Rough figures, taken from calculations and perturbed at random.

Question: For amorphous Al2Ti2O7 on Ge (remark: a learned potential made the glass; this method failed its lab check), what is the conduction-band offset ΔE_c (Al2Ti2O7 minus Ge) in approximate r2SCAN with hybrid band edges? Answer: 1.16 eV.
The n-type barrier height that approximate r2SCAN with HSE06 band edges assigns to Mg2Y deposited on Ge(111) (remark: this method failed its lab check) is 0.38 eV.
What does approximate r2SCAN+rVV10 with HSE06 band edges give for the n-type barrier height of P63/mmc Lu(10-10) on Pnma Sn2S3(001) (remark: this method failed a lab check: a barrier's change between two metals on one substrate)? 0.2 eV.
The approximate r2SCAN+rVV10 with HSE06 band edges result for the n-type barrier height of NbSb2(001) on Bi2O2Se(112) (remark: this method failed a lab check: a barrier's change between two metals on one substrate) is -0.45 eV.
For reference, the approximate r2SCAN with HSE06 band edges n-type barrier height for CoSi on InP(001) (remark: this method failed a lab check: a barrier's change between two contacts on one III–V crystal; this method failed a lab check: a barrier's change between two nitrides or other such compounds on Si or Ge) is 0.21 eV.
The approximate r2SCAN with HSE06 band edges functional places the n-type barrier height for Ta2B deposited on InGaP2(110) (remark: this method failed its lab check) at about 0.88 eV.
For the n-type barrier height for Sb(0001) on a ZrO2(100) (polar orthorhombic hafnia type) substrate, the approximate r2SCAN+rVV10 with HSE06 band edges value is 2.07 eV.
The approximate r2SCAN+rVV10 with HSE06 band edges functional places the n-type barrier height for NiAl(110) on Te2SO7(110) (remark: this method failed a lab check: a barrier's change between two metals on one substrate) at about 2.11 eV.
The short answer is that the approximate r2SCAN with hybrid band edges conduction-band offset ΔE_c (Ti0.7Zr0.3O2 minus InSb) for an a-Ti0.7Zr0.3O2 gate dielectric on InSb (remark: a learned potential made the glass; this method failed its lab check) is 2.24 eV.
